Estimated by a model fitted to DFT

[surrogate HSE06] 2H-tungsten diselenide, Ti at the W position adjacent to C at an interstitial site: binding energy (positive if bound) for (Ti_W–C_i) (q = 0) from Ti_W (q = -2) + C_i (q = +2) = 2.23 eV